- tetragonal SnO2 (110)/rhombohedral B6As (0001) interface: ML-r²SCAN+rVV10 with HSE06 band edges valence offset (film less substrate) -1.57 eV
- hexagonal perovskite Ba5Nb4O15 (0001)/tetragonal K2MgH4 (001) interface: ML-r²SCAN+rVV10 with HSE06 band edges valence offset (film less substrate) -1.91 eV
- P-3m1 Cs2PtC2(11-20) on I4/mmm Na4OI2(001): ML-r²SCAN+rVV10 with HSE06 band edges valence offset (film less substrate) 2.11 eV
- tetragonal TmOI (001)/rhombohedral Sr2NBr (0001) interface, lattice match 2: ML-r²SCAN+rVV10 with HSE06 band edges (remark: 4f levels left out) valence offset (film less substrate) -0.75 eV
- orthorhombic YF3 (101)/orthorhombic Ba2ZnAs2 (110) interface: ML-r²SCAN+rVV10 with HSE06 band edges valence offset (film less substrate) -7.25 eV
- P-3m1 Ge2As2Te5(0001) on Pn-3m Cu2O(110): ML-r²SCAN+rVV10 with HSE06 band edges valence offset (film less substrate) 0.36 eV
- defect chalcopyrite ZnIn2Se4 (100)/orthorhombic HfGeTe4 (010) interface: ML-r²SCAN+rVV10 with HSE06 band edges valence offset (film less substrate) -1.68 eV
- orthorhombic SrZrO3 (001)/rhombohedral PrAlO3 (11-20) interface: ML-r²SCAN+rVV10 with HSE06 band edges (remark: 4f levels left out) valence offset (film less substrate) -0.27 eV
- rhombohedral RbYS2 (11-20)/rhombohedral GeTe (11-20) interface, lattice match 2: ML-r²SCAN+rVV10 with HSE06 band edges valence offset (film less substrate) -1.86 eV
- rhombohedral LaAlO3 (01-12)/zircon-type ZrSiO4 (100) interface: ML-r²SCAN+rVV10 with HSE06 band edges valence offset (film less substrate) 1.77 eV
- rhombohedral CuGaO2 (01-12)/orthorhombic BaTiO3 (010) interface, lattice match 2: ML-r²SCAN+rVV10 with HSE06 band edges valence offset (film less substrate) 2.14 eV
- orthorhombic KAs (010)/rhombohedral TlBiS2 (01-12) interface: ML-r²SCAN+rVV10 with HSE06 band edges valence offset (film less substrate) 0.70 eV
- rhombohedral CuAlO2 (01-12)/perovskite YScO3 (001) interface, lattice match 3: ML-r²SCAN+rVV10 with HSE06 band edges valence offset (film less substrate) 1.55 eV
- tetragonal InGaAs2 (001) [zincblende (100)]/rhombohedral Cs2O (10-14) interface: ML-r²SCAN+rVV10 with HSE06 band edges valence offset (film less substrate) 0.77 eV
- sillenite Bi12SiO20 (110)/antiperovskite Na3OCl (100) interface: ML-r²SCAN+rVV10 with HSE06 band edges valence offset (film less substrate) 0.11 eV
- cubic Ge (100)/tetragonal CdZnTe2 (100) [zincblende (110)] interface, lattice match 3: ML-r²SCAN+rVV10 with HSE06 band edges valence offset (film less substrate) 0.88 eV